According to ML-DFT-r2SCAN, amorphous Ir57Ca43 oxide (remark: a learned potential made the glass) has a low-frequency dielectric constant of 13.8.

According to ML-DFT-r2SCAN, glassy germanium-silicon-arsenic-sulfur (10 at.% Ge, 19 at.% Si, 35 at.% As and 36 at.% S) (remark: a learned potential made the glass) has a low-frequency dielectric constant of 8.8.